Estimates, from a fitted model

# ML-estimated thermal conductivity κ [W/(cm K)]; ML-estimated volume per atom [Å³]; ML-estimated bulk modulus B [gigapascals]; ML-estimated enthalpy of formation ΔH_f [eV atom⁻¹]; ML-estimated Young modulus [GPa]
Ba2SbI (R-3m) = 0.013 45 22.4 -1.59 32.5
Cu0.75Ag0.14Cs0.06InSe2 = 0.015 25 46.9 -0.55 51
Er2Sr2Ti2Si6O21 (C2/m) = 0.024 12.8 128 -3.34 168
ZrBr<sub>4</sub> (zirconium(IV) bromide) = 0.009 33 10.6 -1.58 16.0
Ga3FeSiBS9 = 0.019 20 49.4 -0.81 64
Tb<sub>0.2</sub>Gd<sub>0.8</sub>Si<sub>3</sub>As<sub>3</sub> = 0.029 21 70 -0.49 103
TlPS<sub>2</sub> = 0.011 25 18.5 -0.33 23.7
Ti<sub>0.5</sub>CoSbIr<sub>0.5</sub> = 0.035 16.5 158 -0.42 170
MnPd<sub>6</sub>Eu<sub>2</sub>Cl<sub>17</sub> = 0.013 24 25.6 -1.26 26.2
Cd2Ni0.2O7Ti2Zn0.8 = 0.018 11.5 169 -2.39 156
VDyS<sub>4</sub> = 0.023 22 60 -1.42 60
Mo<sub>2</sub>MgCs<sub>2</sub>H<sub>4</sub>O<sub>10</sub> = 0.011 15.1 25.3 -1.89 37.3
SrFBaBiS3 = 0.0078 25 42.8 -2.03 61
BiNi<sub>2</sub> = 0.15 15.4 114 0.04 98
Mn<sub>2.9</sub>Cd<sub>0.1</sub>Si<sub>2</sub>Te<sub>6</sub> = 0.015 28 27.8 -0.36 36.6
PH<sub>5</sub> (P6<sub>3</sub>/mmc) = 0.041 12.6 3.34 0.06 7.6
Cs<sub>4</sub>BP<sub>4</sub>NO<sub>8</sub>F<sub>8</sub> = 0.009 18.0 20.7 -2.69 25.4
ZrSiPd = 0.08 16.3 171 -1.04 242
SnLi<sub>2</sub>SrSe<sub>4</sub> = 0.014 25 32.4 -1.28 42.8
SnCdSb<sub>2</sub> = 0.034 34 47.9 -0.05 48.3
NiMgAs = 0.16 15.7 95 -0.52 112
Rb<sub>6</sub>Sb<sub>4</sub>Tl = 0.0053 42 15.7 -0.49 19.1
Cl3O12Tb = 0.019 13.5 35.5 -0.64 38.8
RbH3AuO3F = 0.011 13.4 23.9 -1.11 29.6
NiTi<sub>2</sub>O<sub>5</sub> = 0.039 10.8 179 -2.77 218
AlAgGe3O8 = 0.025 13.2 104 -2.03 110
Al0.26Ga0.74As = 0.13 23 75 -0.47 109
W<sub>2</sub>LuRbO<sub>8</sub> = 0.027 13.3 108 -2.68 98
La<sub>2</sub>C<sub>1.1796</sub>N<sub>1.7694</sub> = 0.035 17.8 96 -1.19 107
Sc<sub>3</sub>LuCa<sub>4</sub>O<sub>10</sub> = 0.022 13.1 131 -3.64 178
Al<sub>5</sub>Yb<sub>3</sub>Se<sub>12</sub> = 0.014 25 42.9 -1.46 56
GaNaCuO<sub>3</sub> = 0.043 12.0 80 -1.68 99